Estimates from a network trained on simulations for real and hypothetical materials

Calculations on a hydrogen interstitial in Sn$_{2}$Te$_{5}$ (space group No. 12) with an ML model of the study of a defect (r2SCAN+rVV10, against HSE06's band edges) (remark: further charges may be stable) yield a defect formation enthalpy at mid-gap E$_{F}$ under the growth conditions most favourable to the defect of 1.3 eV.
With an ML model of the study of a defect (r2SCAN, against HSE06's band edges), we obtain for a gallium interstitial in In$_{4}$SiS$_{4}$ (space group No. 205) (remark: further charges may be stable) a defect formation enthalpy at mid-gap E$_{F}$ under the growth conditions most favourable to the defect of 0.9 eV.
With ML-r2SCAN with HSE06 band edges, we obtain for magnesium-site nickel in alpha-trimagnesium dinitride (in the growth that favours it most) (remark: further charges may be stable) a formation energy for E$_{F}$ in the middle of the band gap of 2.0 eV.
With ML-r2SCAN with HSE06 band edges, we obtain for antisite magnesium on the barium sublattice in barium magnesium diphosphate (BaMgP$_{2}$O$_{7}$) (space group No. 2) (in the growth that favours it most) (remark: further charges may be stable) a formation energy for E$_{F}$ in the middle of the band gap of 1.4 eV.
With ML-r2SCAN with HSE06 band edges, we obtain for As on Ge's site in BaGeTeO6 (space group P312) (in the growth that favours it most) (remark: further charges may be stable) a formation energy for E$_{F}$ in the middle of the band gap of -0.3 eV.
With an ML model of the study of a defect (r2SCAN, against HSE06's band edges), we obtain for a copper interstitial in Bi$_{7}$Ta$_{3}$O$_{18}$ (space group No. 1) (remark: further charges may be stable) a defect formation enthalpy at mid-gap E$_{F}$ under the growth conditions most favourable to the defect of 1.2 eV.
With ML-r2SCAN with HSE06 band edges, we obtain for magnesium-site lithium in Ca$_{3}$MgO$_{4}$ (space group No. 65) (in the growth that favours it most) (remark: further charges may be stable) a formation energy for E$_{F}$ in the middle of the band gap of -0.9 eV.
With ML-r2SCAN with HSE06 band edges, we obtain for cadmium-site neodymium in CdMg$_{4}$O$_{5}$ (space group No. 119) (in the growth that favours it most) (remark: further charges may be stable) a formation energy for E$_{F}$ in the middle of the band gap of 0.5 eV.
Calculations on Ag on Ac's site in AcMg3Sb3 (space group R-3) with an ML model of the study of a defect (r2SCAN+rVV10, against HSE06's band edges) (remark: further charges may be stable) yield a defect formation enthalpy at mid-gap E$_{F}$ under the growth conditions most favourable to the defect of 1.5 eV.
With ML-r2SCAN with HSE06 band edges, we obtain for strontium-site cerium in Sr$_{2}$Bi$_{2}$O$_{2}$Se$_{3}$ (space group No. 12) (in the growth that favours it most) (remark: further charges may be stable) a formation energy for E$_{F}$ in the middle of the band gap of 0.7 eV.
Calculations on Fe on Bi's site in Nb4Co5Bi5SbAs (space group P21) (in the growth that favours it most) with ML-r2SCAN+rVV10 with HSE06 band edges (remark: further charges may be stable) yield a formation energy for E$_{F}$ in the middle of the band gap of 2.4 eV.
Calculations on antisite hafnium on the tantalum sublattice in LaHfTa$_{3}$Rh$_{2}$O$_{14}$ (space group No. 9) (in the growth that favours it most) with ML-r2SCAN with HSE06 band edges (remark: further charges may be stable) yield a formation energy for E$_{F}$ in the middle of the band gap of -0.5 eV.